ML estimates for possibly hypothetical materials.

ML-r2SCAN run on SrCaCu2F8 (space group I-4) finished: piezoelectric coefficient d33 maximized over crystal orientation = 1.6 pC/N
ML-r2SCAN run on WNi8Ir2 (space group P2/m) finished: energy of the lowest plasmon mode = 18.1 eV
ML-r2SCAN run on Pd8Ge2Te (space group C2/m) finished: elastic stiffness constant C12 = 128 GPa
ML-r2SCAN run on Cd2TeSe (space group Cm) finished: maximum effective transverse piezoelectric coefficient e31,f = 0.146 C/m2
ML-r2SCAN run on YbAgSn (space group P-62m) finished: interband imaginary permittivity ε″ at 5 eV = 6.13
ML-r2SCAN run on Ba6Y2RhAu (space group R3) finished: minimum unscreened plasma frequency = 1.20 eV
ML-r2SCAN+rVV10 run on Cs2RbInF6 (space group P2_1) finished: predicted smallest direct gap = 6.22 eV
ML-r2SCAN+rVV10 and r2SCAN run on RaSrTeSe (space group R3m) finished: dimensionless Fröhlich coupling strength for electrons = 1.77
ML-r2SCAN run on CoAuAs2 (space group P-3m1) finished: volume-normalised absorption cross-section of a small spherical particle in water over 700–1350 nm = 5.01 μm²/μm³
ML-r2SCAN+rVV10 run on C18H28CoN6O12 (space group P-1) finished: crystal density = 1.69 g/cm³
ML-r2SCAN+rVV10 run on (NS2)(AsF6) (space group C2/m) finished: energy distance from the lowest conduction band to the next = 0.25 eV
ML-r2SCAN run on Sc2TaRu3 (space group P-3) finished: interband imaginary permittivity ε″ at 0.75 eV = 15.6